Surrogate-model predictions

| compound | space group | case | method | remark | result |
|---|---|---|---|---|---|
| 4H-SiC | P63mc | P on Si's site next to a vacancy of Si | ML-estimated HSE | shallow levels aren't counted | transition level above valence band (-2/-3) 2.79 eV |
| wurtzite AlN | P63mc | Be on Al's site next to Sb on Al's site | ML-HSE | shallow levels aren't counted | transition level above valence band (+1/-1) 4.08 eV |